Throughout this document, values are a machine-learned model's estimates of what the named functional would produce, not calculations or measurements. Some random noise has been added.

The surrogate HSE result for the E_bind for neutral pair from neutral constituents (positive if bound) of an yttrium–gold defect pair (Y_In–Au_i) in InP (indium phosphide) is 0.53 eV.
The surrogate HSE functional places the pairing energy (neutral defects, positive if bound) for a Ru–vacancy defect pair (Ru_Ge–V_O) in rutile GeO₂ (No. 136) at 1.9 eV.
For a system consisting of the cobalt–iron complex (Co_i–Fe_i) in monoclinic Ga2O3, the surrogate HSE association energy for neutral defects (positive = bound) is about 0.3 eV.
Within the surrogate HSE approximation, the pair binding energy for neutral pair from neutral constituents (positive means attraction) for the Fe<sub>Si</sub>-V<sub>Si</sub> complex in sinoite (Si<sub>2</sub>N<sub>2</sub>O) takes the value 2.5 eV.
Entry for the H-Mo pair (H_i–Mo_i) in cubic diamond (C): surrogate HSE binding energy (positive if they attract) (between neutral defects) = 2.5 eV.
The surrogate HSE prediction for the pair binding energy (energy of the isolated neutral defects minus that of the neutral pair) of a vacancy left by a missing S atom next to one Cl atom adsorbed on the sheet in MoS<sub>2</sub> monolayer is 3.9 eV.
Note on a defect pair of the Hf interstitial and the Zn interstitial in hexagonal La₂O₃ (P3̄m1, no. 164): binding energy (positive if they attract) (between neutral defects) with surrogate HSE is 1.0 eV.
If surrogate HSE is used for interstitial Li next to interstitial Pd in cubic Sc2O3 (Ia-3), the resulting binding energy (positive if they attract) (between neutral defects) is 1.3 eV.
Method: surrogate HSE; property: binding energy E<sub>b</sub> (positive = bound) for neutral pair from neutral constituents; structure: chlorine replacing oxygen next to a hafnium interstitial defect (Cl<sub>O</sub>–Hf<sub>i</sub>) in cubic yttrium oxide; value: -0.9 eV.
For the complex formed by a Fe interstitial and a B interstitial in HfSiO4 (I4_1/amd), the complex binding energy (energy cost of separating the pair) for neutral pair from neutral constituents expected from surrogate HSE is about 0.6 eV.
Result for a Sr–Sb defect pair (SrCa–SbCa) in fluorite calcium fluoride, surrogate HSE level, binding energy (positive if they attract) (between neutral defects): about 0.7 eV.
Evaluating the complex binding energy (positive means attraction) for neutral defects for a vacancy on the O sublattice paired with a Ca dopant on a La site in A-lanthanum sesquioxide with surrogate HSE gives about 4.22 eV.
